* Sc14GaFe6SnAu (space group P4/nmm): ML-r2SCAN ε″ (interband, 0.75 eV) 40.9